| crystal | functional | remark | bond length (mean) [angstrom] |
|---|---|---|---|
| non-crystalline P0.09Te0.16Se0.75 | ML-r2SCAN+rVV10 | a learned potential made the glass | 2.424 |
| non-crystalline Zr0.49Ta0.05Fe0.05N0.41 | ML-DFT (r2SCAN) | a learned potential made the glass | 2.741 |
| a-Co0.74P0.21C0.05 | ML-DFT (r2SCAN) | a learned potential made the glass | 2.444 |
| non-crystalline SiBOxNy (Si:B = 95:5, O:N = 6:94) | ML-r2SCAN+rVV10 | a learned potential made the glass | 1.722 |
| amorphous La67Mg19Pb14 oxide | ML-r2SCAN+rVV10 | a learned potential made the glass | 2.372 |
| non-crystalline Si-H (22 at.% H, balance Si, 1.958 g/cm3) | ML-r2SCAN+rVV10 | a learned potential made the glass | 2.367 |
| non-crystalline Si–B–N (78 at.% Si, 13 at.% B and 9 at.% N, 2.320 g/cm3) | ML-r2SCAN+rVV10 | a learned potential made the glass | 2.206 |
| amorphous La64Al36 oxide | ML-r2SCAN+rVV10 | a learned potential made the glass | 2.303 |
| non-crystalline Y0.48Zr0.37Al0.15O1.685 | ML-r2SCAN+rVV10 | a learned potential made the glass | 2.184 |
| amorphous Si12Se76S12 | ML-r2SCAN+rVV10 | a learned potential made the glass | 2.297 |
| amorphous Hf77Ta23 oxide | ML-r2SCAN+rVV10 | a learned potential made the glass | 2.080 |
| amorphous Ge26Te68Se6 | ML-r2SCAN+rVV10 | a learned potential made the glass | 2.662 |
| non-crystalline Ge0.26Sb0.33Se0.41 | ML-r2SCAN+rVV10 | a learned potential made the glass | 2.608 |
| non-crystalline Te0.86W0.14O2.14 | ML-r2SCAN+rVV10 | a learned potential made the glass | 1.962 |
| non-crystalline Zr0.87Zn0.13O1.87 | ML-r2SCAN+rVV10 | a learned potential made the glass | 2.120 |
| glassy Ga₂₂Ge₁₉Se₅₉ | ML-r2SCAN+rVV10 | a learned potential made the glass | 2.446 |
| non-crystalline Ti0.87Si0.13O2 | ML-r2SCAN+rVV10 | a learned potential made the glass | 1.899 |
| non-crystalline Sn0.12Ta0.1Se0.78 | ML-r2SCAN+rVV10 | a learned potential made the glass | 2.496 |
| non-crystalline Sr0.5Al0.4Li0.1O1.15 | ML-r2SCAN+rVV10 | a learned potential made the glass | 2.277 |
| non-crystalline Al0.47Ge0.27Si0.26O1.765 | ML-r2SCAN+rVV10 | a learned potential made the glass | 1.747 |
| non-crystalline Si0.52Al0.29Ta0.19O1.95 | ML-r2SCAN+rVV10 | a learned potential made the glass | 1.732 |
| amorphous Fe66Si14B12W8 | ML-DFT (r2SCAN) | a learned potential made the glass | 2.528 |
| non-crystalline Si–C (84 at.% Si and 16 at.% C, 2.431 g/cm3) | ML-r2SCAN+rVV10 | a learned potential made the glass | 2.228 |
| glassy SiO₂-P₂O₅-B₂O₃ (22.4 mol% P₂O₅ and 17.5 mol% B₂O₃, balance SiO₂) | ML-r2SCAN+rVV10 | a learned potential made the glass | 1.547 |
| non-crystalline Ag0.13Sb0.4Se0.47 | ML-r2SCAN+rVV10 | a learned potential made the glass | 2.719 |
| amorphous Co73Zr24Al3 | ML-DFT (r2SCAN) | a learned potential made the glass | 2.684 |
| amorphous Sc46Si43Zr11 oxynitride with 73% N | ML-r2SCAN+rVV10 | a learned potential made the glass | 2.021 |
| non-crystalline As0.37Te0.37Se0.26 | ML-r2SCAN+rVV10 | a learned potential made the glass | 2.570 |
| non-crystalline Ge0.31As0.07Te0.05Se0.57 | ML-r2SCAN+rVV10 | a learned potential made the glass | 2.413 |
| non-crystalline BYHfOxNy (B:Y:Hf = 88:9:3, O:N = 77:23) | ML-r2SCAN+rVV10 | a learned potential made the glass | 1.616 |
| amorphous Ge3Te92Se5 | ML-r2SCAN+rVV10 | a learned potential made the glass | 2.812 |
| a-Mo0.64Si0.31B0.05 | ML-DFT (r2SCAN) | a learned potential made the glass | 2.755 |